ML-r2SCAN predicts that amorphous SiO2/HfO2 with an oxide layer of 75% Mo and 25% Li (remark: a learned potential made the glass; this method failed a lab check; the HfO2 is largely crystalline) has a change in threshold voltage of -0.570 V.
ML-r2SCAN predicts that trigonal MgSeO3 (P321, no. 150) has an effective mass of a hole (m*_h) of 3.03 mₑ.